# Approximate values from a learned model for known or invented materials

[ML-r2SCAN+rVV10] MgGa₂GeP₄ (I4̄, No. 82): mean lattice thermal conductivity with one isotope of each element at 300 K by the Boltzmann equation in r2SCAN = 33 W/(m K)
[ML-r2SCAN meta-GGA] Y₃BiO₆ (P6₃/mmc, No. 194), at T = 300 K: isotopically pure lattice thermal conductivity = 4.0 W/(m K)